A fitted model's guesses for real and hypothetical materials (not first-principles results):

Calculations on a Ni4B3 contact to InAlAs2(001) with ML-DFT-r2SCAN yield an interfacial energy γ of 1.29 J m-2.

Calculations on crystalline Ta3Mo/amorphous HfO2 with ML-DFT-r2SCAN (remark: a learned potential made the glass) yield an unrelaxed interfacial separation energy per unit area of 3.22 J m-2.

With ML-DFT-r2SCAN, we obtain for monoclinic Ca2Ir2P (C2/c, monoclinic) an E_f of -0.90 eV/atom.

With ML-DFT-r2SCAN, we obtain for a dilute Mn solute in Zr (P6/mmm) a dissolution energy from the elemental solute of 0.37 eV.

With ML-DFT-r2SCAN, we obtain for a-Ga24.1Ta11.3O64.5 (remark: a learned potential made the glass) a static dielectric constant ε_0 of 12.8.

Calculations on cubic cadmium(II) selenide (F-43m, cubic) with ML-HSEsol yield a predicted energy band gap of 1.50 eV.

With ML-DFT-r2SCAN, we obtain for Ba2Au2Ga3 (C2/m) a plasma frequency ω_p of 3.76 eV.

With ML-DFT-HSE06, we obtain for triclinic Ge2Se12ThY4Zr (P1, triclinic) an optical dielectric constant of 8.7.

With ML-DFT-HSE06, we obtain for the rhombohedral O4V2Zr (11-20) surface (R-3m, rhombohedral) (from the bulk band edges) a VBM depth below vacuum of 3.67 eV.

Calculations on monoclinic As4Au3Ho3Mn3Ni (C2, monoclinic) with ML-DFT-r2SCAN yield an E_f of -0.86 eV/atom.

Calculations on CeMn12NbGe3Pd5 (I4122) with ML-DFT-r2SCAN yield a predicted energy band gap of 0.00 eV.

Calculations on hexagonal As8K8MgZn7 (P-6m2, hexagonal) with ML-r²SCAN+rVV10 yield a predicted energy band gap of 0.63 eV.